Machine-learning estimates, not calculations

diamond cubic silicon in Fd-3m, Al_Si–Na_i complex
functional: ML-predicted HSE
association energy for Fermi energy at the conduction band edge (> 0 is attractive): 0.57 eV

alpha-Al2O3 in R-3c, C on O's site next to Sc on Al's site
functional: ML-estimated HSE
association energy for C_O^{-} + Sc_Al^{0} -> (C_O-Sc_Al)^{-} (> 0 is attractive): 0.21 eV

wurtzite gallium(III) nitride in P63mc, N_Ga–Cu_i complex
functional: ML-estimated HSE
association energy for N_Ga^{2+} + Cu_i^{+} -> (N_Ga-Cu_i)^{3+} (> 0 is attractive): 0.05 eV

4H-SiC in P63mc, Si on C's site next to Te on Si's site
functional: estimated HSE
association energy for Si_C^{0} + Te_Si^{+} -> (Si_C-Te_Si)^{+} (> 0 is attractive): 0.67 eV

wurtzite aluminum nitride in P63mc, Te_N–V_N complex
functional: ML-estimated HSE
association energy for Te_N^{+} + V_N^{2+} -> (Te_N-V_N)^{3+} (> 0 is attractive): -0.07 eV

2H-WS2 in P63/mmc, F on S's site next to a vacancy of W
functional: ML-predicted HSE
association energy for F_S^{0} + V_W^{-} -> (F_S-V_W)^{-} (> 0 is attractive): 2.43 eV

2H-molybdenum disulphide in P63/mmc, As_S–Ca_Mo complex
functional: ML-predicted HSE
association energy for As_S^{0} + Ca_Mo^{0} + h⁺ -> (As_S-Ca_Mo)^{+} (> 0 is attractive): 1.1 eV

β-Ga2O3 in C2/m, Mo on Ga's site next to a vacancy of Ga
functional: surrogate HSE
association energy for neutral pair from neutral constituents (> 0 is attractive): 4.72 eV

monoclinic hafnia in P21/c, Ti_Hf–W_Hf complex
functional: ML-estimated HSE
association energy for neutral pair from neutral constituents (> 0 is attractive): 0.12 eV

InGaZnO4 in P2/m, Ca on In's site next to interstitial Zn, an ordered alloy
functional: surrogate HSE
association energy for Ca_In^{0} + Zn_i^{2+} -> (Ca_In-Zn_i)^{2+} (> 0 is attractive): 1.5 eV

HfZrO4 in Pc, Cd on Hf's site next to interstitial Fe, an ordered alloy
functional: surrogate HSE
association energy for Cd_Hf^{0} + Fe_i^{4+} -> (Cd_Hf-Fe_i)^{4+} (> 0 is attractive): 0.93 eV

cubic Sc2O3 in Ia-3, Re on Sc's site next to interstitial Cr
functional: estimated HSE
association energy for neutral pair from neutral constituents (> 0 is attractive): 1.32 eV

bromellite (beryllia), Cl_O–W_Be complex
functional: surrogate HSE
association energy for Cl_O^{+} + W_Be^{2-} -> (Cl_O-W_Be)^{-} (> 0 is attractive): 2.97 eV

bixbyite In2O3 in Ia-3, Hf on In's site next to interstitial vanadium (V, which isn't a vacancy)
functional: estimated HSE
association energy for Hf_In^{+} + vanadium_i^{+} -> (Hf_In-vanadium_i)^{2+} (> 0 is attractive): -0.36 eV

monoclinic zirconium dioxide, C_O–Mo_Zr complex
functional: ML-predicted HSE
association energy for C_O^{2-} + Mo_Zr^{+} -> (C_O-Mo_Zr)^{-} (> 0 is attractive): 1.68 eV

tetragonal STO, substitutional Ge on the Ti site paired with a vanadium interstitial
functional: estimated HSE
association energy for Ge_Ti^{0} + vanadium_i^{+} -> (Ge_Ti-vanadium_i)^{+} (> 0 is attractive): 0.09 eV

h-BN in P63/mmc, F on N's site next to S on N's site
functional: estimated HSE
association energy for F_N^{0} + S_N^{0} -> (F_N-S_N)^{0} (> 0 is attractive): 1.59 eV

low quartz (silicon dioxide), B_Si–Y_Si complex
functional: estimated HSE
association energy for B_Si^{0} + Y_Si^{0} -> (B_Si-Y_Si)^{0} (> 0 is attractive): 1.8 eV

zinc-blende GaAs in F-43m, As on Ga's site next to Ti on Ga's site
functional: ML-predicted HSE
association energy for As_Ga^{+} + Ti_Ga^{0} -> (As_Ga-Ti_Ga)^{+} (> 0 is attractive): 0.21 eV

CuAu-type GaInAs2, Zn_Ga–As_i complex, chemically ordered alloy
functional: ML-predicted HSE
association energy for Zn_Ga^{-} + As_i^{2+} + h⁺ -> (Zn_Ga-As_i)^{2+} (> 0 is attractive): 0.94 eV

alpha-quartz germania in P3121, B_Ge–Y_Ge complex
functional: surrogate HSE
association energy for neutral pair from neutral constituents (> 0 is attractive): 1.75 eV

cubic diamond (carbon), Te_C–Co_i complex
functional: ML-estimated HSE
association energy for neutral pair from neutral constituents (> 0 is attractive): 1.69 eV

zinc-blende gallium(III) phosphide, Be_Ga–Sc_Ga complex
functional: surrogate HSE
association energy for neutral pair from neutral constituents (> 0 is attractive): 0.05 eV

cubic yttria, Li_Y–H_i complex
functional: estimated HSE
association energy for Li_Y^{-} + H_i^{+} -> (Li_Y-H_i)^{0} (> 0 is attractive): 1.01 eV